Surrogate-model predictions for known or invented materials

According to ML-r²SCAN, MnTi<sub>2</sub>N (I4mm) has a B<sub>0</sub> of 149 GPa.
At the ML-HSE level, a substitutional Cr impurity at the Ga site (Cr<sub>Ga</sub>) in GaLa<sub>2</sub>N<sub>3</sub> (Cc) (remark: further charges may be stable) shows a (0/−1) acceptor level above the valence band of 2.2 eV.
According to ML-r²SCAN, Ba3Ti14Co6Si6Sn6 (I4/mmm) has a predicted VBM–CBM gap of 0.0 eV.
According to ML-HSE06 + spin-orbit coupling, the In<sub>0.5</sub>Al<sub>0.5</sub>As<sub>0.8125</sub>Sb<sub>0.1875</sub>/AlSb interface on InAs(110) (remark: this method failed a lab check) has a conduction band discontinuity ΔE<sub>c</sub> (positive if higher in AlSb) of 0.8 eV.
According to ML-r²SCAN, Ga<sub>4</sub>As<sub>2</sub>O<sub>9</sub> (Pbam) has a static dielectric constant of 11.
According to ML-r²SCAN, ReSi deposited on a-ZrO<sub>2</sub> (remark: a learned potential made the glass) has an unrelaxed W<sub>ad</sub> of 1.8 J m⁻².
According to ML-HSE, La3Gd9Si8O4 (C2/c) has a predicted VBM–CBM gap of 0.0 eV.
According to ML-HSE, the (101) surface of CaGa2GeN4 (I-42m) (from the bulk band edges) has an E<sub>vac</sub> − E<sub>VBM</sub> of 4.3 eV.
At the ML-r2SCAN with HSE06 band edges level, Se on P's site in Li4SrP2 (R-3m) (remark: further charges may be stable) shows a (+1/0) donor level above the valence band of 1.6 eV.
According to ML-GGA-PBEsol, Sc<sub>5</sub>Cu<sub>4</sub>In (P4/mmm) has a heat of formation of -0.3 eV/atom.
According to ML-r2SCAN with HSE06 band edges, the Nb<sub>3</sub>Ge/InGaAs<sub>2</sub> (110) interface (remark: this method failed a lab check) has an n-SBH of -0.1 eV.
According to ML-HSE, Al2P4S13 (P-1) has a predicted VBM–CBM gap of 3.2 eV.